Estimates for ideal, clean interfaces

* Fe2B(101)/AlAs(111)A interface: surrogate r²SCAN+rVV10 (remark: this method failed a lab check: work of separation) work of separation 1.87 J/m²
* Ni3Si(111)/FeP2(001) interface: surrogate r²SCAN+rVV10 (remark: this method failed a lab check: work of separation) work of separation 3.34 J/m²
* TaN(10-11) (P-62m)/cubic HfO2(110) interface: surrogate r²SCAN+rVV10 (remark: this method failed a lab check: work of separation) work of separation 2.18 J/m²
* Mo5Ge3(110)/TmAu(110) interface: surrogate r²SCAN+rVV10 work of separation 2.92 J/m²
* CrSb(0001)/LaCu2(0001) interface: surrogate r²SCAN+rVV10 work of separation 3 J/m²
* Sn(101)/Zr3AlN(001) interface: surrogate r²SCAN+rVV10 work of separation 2.44 J/m²
* Hf2Si(001)/MoP(10-10) interface: surrogate r²SCAN+rVV10 work of separation 4.36 J/m²
* SmRh(100)/NbC(100) interface: surrogate r²SCAN+rVV10 work of separation 3.24 J/m²